Predictions of a model fitted to DFT for real and hypothetical materials.

compound & functional & remark & formation energy E$_{f}$ [eV atom⁻¹] \\
\hline
amorphous Fe$_{0.32}$Co$_{0.13}$Zr$_{0.12}$B$_{0.43}$ & ML-r²SCAN & a learned potential made the glass & -0.2 \\
amorphous Zr30Sb6Se59Te5 & ML-r2SCAN+rVV10 & a learned potential made the glass & -1.1 \\
a-CoFeB (atomic ratio Co:Fe:B = 78:13:9) & ML-r²SCAN & a learned potential made the glass & 0.1 \\
melt-quenched amorphous Si–Zr–Mg–O–N (29.9 at.% Si, 6 at.% Zr, 1.5 at.% Mg, 41.3 at.% O and 21.3 at.% N) & ML-r2SCAN+rVV10 & a learned potential made the glass & -2.3 \\
melt-quenched amorphous In$_{13.4}$Zn$_{11.9}$W$_{7.1}$Ge$_{4.8}$O$_{62.8}$ & ML-r2SCAN+rVV10 & a learned potential made the glass & -1.9 \\
melt-quenched amorphous GeSbTeSe (atomic ratio Ge:Sb:Te:Se = 19:23:33:25) & ML-r2SCAN+rVV10 & a learned potential made the glass & -0.1 \\
a-WAlMg (atomic ratio W:Al:Mg = 56:24:20) & ML-r²SCAN & a learned potential made the glass & 0.3 \\
melt-quenched amorphous C:H (39 at.% C and 61 at.% H, ρ = 1.731 g/cm³) & ML-r2SCAN+rVV10 & a learned potential made the glass & -0.1 \\
amorphous Sb44In40Bi16 oxide & ML-r2SCAN+rVV10 & a learned potential made the glass & -1.6 \\
a-ZrCo (atomic ratio Zr:Co = 67:33) & ML-r²SCAN & a learned potential made the glass & -0.1 \\
amorphous Co72P17Zr11 & ML-r²SCAN & a learned potential made the glass & -0.2 \\
melt-quenched amorphous Si–Y–O–N (32.9 at.% Si, 8.2 at.% Y, 20 at.% O and 38.8 at.% N) & ML-r2SCAN+rVV10 & a learned potential made the glass & -1.9 \\
amorphous Ta oxynitride with 40% N & ML-r2SCAN+rVV10 & a learned potential made the glass & -2.3 \\
melt-quenched amorphous La$_{17.1}$Ta$_{10.7}$Nb$_{5.7}$O$_{66.6}$ & ML-r2SCAN+rVV10 & a learned potential made the glass & -3.4 \\
amorphous Ge52Te39S9 & ML-r2SCAN+rVV10 & a learned potential made the glass & 0.0 \\
amorphous Nb78H22 at 2.535 g/cm³ & ML-r2SCAN+rVV10 & a learned potential made the glass & 0.2 \\
melt-quenched amorphous B$_{16.6}$Si$_{15.2}$Te$_{4.3}$O$_{63.9}$ & ML-r2SCAN+rVV10 & a learned potential made the glass & -2.5 \\
amorphous In53Ga20W18Zn9 oxide & ML-r2SCAN+rVV10 & a learned potential made the glass & -1.9 \\
melt-quenched amorphous AlCNH (atomic ratio Al:C:N:H = 13:43:11:33, ρ = 2.572 g/cm³) & ML-r2SCAN+rVV10 & a learned potential made the glass & 0.0 \\
melt-quenched amorphous Si$_{17.5}$B$_{10.9}$Al$_{8}$O$_{63.5}$ & ML-r2SCAN+rVV10 & a learned potential made the glass & -2.9 \\
melt-quenched amorphous Al$_{24.7}$Si$_{10.1}$Hf$_{2.6}$O$_{62.5}$ & ML-r2SCAN+rVV10 & a learned potential made the glass & -3.2 \\
melt-quenched amorphous Zr$_{16.2}$Sc$_{12.5}$Y$_{8.1}$O$_{63.2}$ & ML-r2SCAN+rVV10 & a learned potential made the glass & -3.8 \\
amorphous Zr81Bi12Y7 oxide & ML-r2SCAN+rVV10 & a learned potential made the glass & -3.5 \\
melt-quenched amorphous AgAsTeS (atomic ratio Ag:As:Te:S = 40:2:19:39) & ML-r2SCAN+rVV10 & a learned potential made the glass & 0.0 \\
melt-quenched amorphous Si$_{31}$Na$_{4.6}$O$_{64.3}$ & ML-r2SCAN+rVV10 & a learned potential made the glass & -2.9 \\
melt-quenched amorphous CoSiNH (atomic ratio Co:Si:N:H = 75:10:7:8, ρ = 2.224 g/cm³) & ML-r2SCAN+rVV10 & a learned potential made the glass & 0.1 \\
melt-quenched amorphous Hf$_{13.8}$W$_{12}$La$_{4.2}$O$_{70}$ & ML-r2SCAN+rVV10 & a learned potential made the glass & -3.0 \\
amorphous Ti67Si33 oxynitride with 9% N & ML-r2SCAN+rVV10 & a learned potential made the glass & -3.0 \\
melt-quenched amorphous GeSbTe (atomic ratio Ge:Sb:Te = 3:48:49) & ML-r2SCAN+rVV10 & a learned potential made the glass & 0.0 \\
melt-quenched amorphous GeSbSeS (atomic ratio Ge:Sb:Se:S = 11:36:30:23) & ML-r2SCAN+rVV10 & a learned potential made the glass & -0.2 \\
amorphous Si75Zr18P7 oxide & ML-r2SCAN+rVV10 & a learned potential made the glass & -3.0 \\
melt-quenched amorphous Zn$_{21.1}$Hf$_{14.5}$Y$_{5.8}$O$_{58.7}$ & ML-r2SCAN+rVV10 & a learned potential made the glass & -2.8 \\